Estimated by a model fitted to DFT

crystal & theory & remark & work of separation W$_{sep}$ [J/m2] \\
\hline
C2/c SrAl$_4$O$_7$(110) on a Cmc2$_1$ BaZnF$_4$(110) substrate & surrogate r2SCAN+rVV10 & - & 1.4 \\
P6$_4$22 TaSi$_2$(0001) on a R$\bar{3}$m Bi$_2$Se$_3$(0001) substrate & surrogate r2SCAN+rVV10 & this method failed a lab check: work of separation & 0.9 \\
Cmc2$_1$ MoP$_2$(010) on a P4$_2$/mnm TaO$_2$(101) substrate & surrogate r2SCAN+rVV10 & - & 2.1 \\
Fm$\bar{3}$m Li$_2$O(111) on a R$\bar{3}$m CdCl$_2$(0001) substrate & surrogate r2SCAN+rVV10 & - & 0.2 \\
Im$\bar{3}$m Fe(111) on a P$\bar{3}$m1 CaMg$_2$N$_2$(0001) substrate & surrogate r2SCAN+rVV10 & this method failed a lab check: work of separation & 1.5 \\
P6$_3$/mmc MnTe(10$\bar{1}$0) on a P2$_1$3 FeSi(110) substrate & surrogate r2SCAN+rVV10 & - & 1.3 \\
Pnma Sb$_2$S$_3$(100) on a P$\bar{4}$m2 AlInP$_2$(112) [zincblende (110)] substrate & surrogate r2SCAN+rVV10 & - & 0.4 \\
Ibam Ba$_2$ZnAs$_2$(110) on a Pnnm FeAs$_2$(001) substrate & surrogate r2SCAN+rVV10 & - & 1.1 \\
P6$_3$/mcm Zr$_5$Si$_3$(10$\bar{1}$0) on a P2$_1$3 RuSi(110) substrate & surrogate r2SCAN+rVV10 & this method failed a lab check: work of separation & 4.2 \\
P6$_3$/mmc Cd(0001) on a Pm$\bar{3}$m Ti$_3$AlC(100) substrate & surrogate r2SCAN+rVV10 & - & 1.8 \\
I4/mmm HfH$_2$(101) on a Fm$\bar{3}$m Cu(100) substrate & surrogate r2SCAN+rVV10 & - & 2.5 \\
Pm$\bar{3}$m Sc$_3$InN(100) on an Immm V$_3$B$_4$(001) substrate & surrogate r2SCAN+rVV10 & - & 2.8 \\